Formula  Symmetry  Method  Result
tetragonal Cr4Co5Ge  P4/mmm  ML-DFT-r2SCAN  interband ε2 (0.5 eV) 64
K2BeSiS4  P2/c  ML-r²SCAN+rVV10  predicted least direct gap slope with log volume 0.09 eV